Predictions of a model fitted to DFT for real and hypothetical materials

[ML-r2SCAN+rVV10] non-crystalline Ti0.51W0.49Ox (remark: a learned potential made the glass): formation energy = -2.69 eV/atom
[ML-r2SCAN+rVV10] non-crystalline Si-Ti-O-N (cation ratio Si:Ti = 73:27, N/(N+O) = 0.37) (remark: a learned potential made the glass): formation energy = -2.26 eV/atom
[ML-r2SCAN+rVV10] non-crystalline Si0.61P0.25B0.14Ox (remark: a learned potential made the glass): formation energy = -2.71 eV/atom
[ML-r2SCAN+rVV10] non-crystalline Si-Ba-Al-O-N (cation ratio Si:Ba:Al = 63:29:8, N/(N+O) = 0.36) (remark: a learned potential made the glass): formation energy = -2.42 eV/atom
[ML-r2SCAN+rVV10] amorphous Al53Mg22Hf18La7 oxynitride with 31% N (remark: a learned potential made the glass): formation energy = -2.66 eV/atom
[ML-r2SCAN+rVV10] non-crystalline TaSnOx (Ta:Sn = 86:14) (remark: a learned potential made the glass): formation energy = -2.87 eV/atom
[ML-r2SCAN+rVV10] amorphous Si35W29Ga20Zn16 oxide (remark: a learned potential made the glass): formation energy = -2.35 eV/atom
[ML-r2SCAN+rVV10] non-crystalline aluminum yttrium lanthanum oxide (Y/(Al+Y+La) = 0.11, La/(Al+Y+La) = 0.08) (remark: a learned potential made the glass): formation energy = -3.36 eV/atom
[ML-r2SCAN+rVV10] non-crystalline Bi0.53Nb0.23Si0.15Al0.09Ox (remark: a learned potential made the glass): formation energy = -2.20 eV/atom
[ML-r2SCAN+rVV10] non-crystalline tellurium hafnium oxide (Hf/(Te+Hf) = 0.39) (remark: a learned potential made the glass): formation energy = -2.09 eV/atom
[ML-r2SCAN+rVV10] amorphous Zn86In14 oxide (remark: a learned potential made the glass): formation energy = -1.56 eV/atom
[ML-r2SCAN+rVV10] amorphous Ga84Na9B7 oxide (remark: a learned potential made the glass): formation energy = -2.04 eV/atom
[ML-r²SCAN] a-Ni–Zr–Si (75 at.% Ni, 15 at.% Zr and 10 at.% Si) (remark: a learned potential made the glass): formation energy = -0.31 eV/atom
[ML-r2SCAN+rVV10] non-crystalline Zr-Hf-O-N (cation ratio Zr:Hf = 88:12, N/(N+O) = 0.32) (remark: a learned potential made the glass): formation energy = -2.99 eV/atom
[ML-r2SCAN+rVV10] non-crystalline In–Ge–Te (8 at.% In, 36 at.% Ge and 56 at.% Te) (remark: a learned potential made the glass): formation energy = -0.01 eV/atom
[ML-r²SCAN] a-Fe–Nb–Co–B (76 at.% Fe, 9 at.% Nb, 6 at.% Co and 9 at.% B) (remark: a learned potential made the glass): formation energy = 0.09 eV/atom
[ML-r2SCAN+rVV10] non-crystalline Al-Si-O-N (cation ratio Al:Si = 79:21, N/(N+O) = 0.43) (remark: a learned potential made the glass): formation energy = -2.30 eV/atom
[ML-r2SCAN+rVV10] non-crystalline Si–B–O (37 at.% Si, 5 at.% B and 58 at.% O, 2.429 g/cm3) (remark: a learned potential made the glass): formation energy = -2.46 eV/atom
[ML-r²SCAN] a-Nb–Mo–W–Si (62 at.% Nb, 19 at.% Mo, 5 at.% W and 14 at.% Si) (remark: a learned potential made the glass): formation energy = -0.03 eV/atom
[ML-r2SCAN+rVV10] amorphous Sn37Ga26In19Zn18 oxide (remark: a learned potential made the glass): formation energy = -1.80 eV/atom
[ML-r²SCAN] a-Co–Ta–Cr–B (49 at.% Co, 19 at.% Ta, 8 at.% Cr and 24 at.% B) (remark: a learned potential made the glass): formation energy = -0.05 eV/atom
[ML-r2SCAN+rVV10] amorphous Al49Ti41Mo10 oxide (remark: a learned potential made the glass): formation energy = -3.14 eV/atom
[ML-r2SCAN+rVV10] non-crystalline Ta–As–Se–S (47 at.% Ta, 19 at.% As, 30 at.% Se and 4 at.% S) (remark: a learned potential made the glass): formation energy = -0.53 eV/atom
[ML-r2SCAN+rVV10] amorphous W73Si18Fe9 oxide (remark: a learned potential made the glass): formation energy = -2.32 eV/atom
[ML-r2SCAN+rVV10] non-crystalline Zn0.64Zr0.21Ge0.15Ox (remark: a learned potential made the glass): formation energy = -2.14 eV/atom
[ML-r2SCAN+rVV10] amorphous C65N14Si11H10 at 2.370 g/cm³ (remark: a learned potential made the glass): formation energy = 0.15 eV/atom
[ML-r²SCAN] a-Fe–Co–Al–B (44 at.% Fe, 31 at.% Co, 16 at.% Al and 9 at.% B) (remark: a learned potential made the glass): formation energy = -0.04 eV/atom
[ML-r2SCAN+rVV10] non-crystalline In–Si–As (27 at.% In, 59 at.% Si and 14 at.% As) (remark: a learned potential made the glass): formation energy = 0.05 eV/atom
[ML-r2SCAN+rVV10] non-crystalline Ti–Ge–Si–Se (28 at.% Ti, 45 at.% Ge, 7 at.% Si and 20 at.% Se) (remark: a learned potential made the glass): formation energy = -0.31 eV/atom
[ML-r2SCAN+rVV10] non-crystalline TaGaNbOx (Ta:Ga:Nb = 80:12:8) (remark: a learned potential made the glass): formation energy = -2.92 eV/atom
[ML-r2SCAN+rVV10] non-crystalline Sb–Se (26 at.% Sb and 74 at.% Se) (remark: a learned potential made the glass): formation energy = -0.07 eV/atom
[ML-r2SCAN+rVV10] non-crystalline Ti0.56Ge0.24La0.2Ox (remark: a learned potential made the glass): formation energy = -3.04 eV/atom